ML estimates for materials that may not exist.

With ML-r2SCAN+rVV10, we obtain for amorphous (Hf₀.₆₁Si₀.₂Zr₀.₁₉)O₂ (remark: a learned potential made the glass) an energy of formation from the elements of -3.55 eV/atom.
Calculations on amorphous magnesium-hydrogen (59 at.% Mg and 41 at.% H, density 1.923 g/cm³) with ML-r2SCAN+rVV10 (remark: a learned potential made the glass) yield an energy of formation from the elements of -0.16 eV/atom.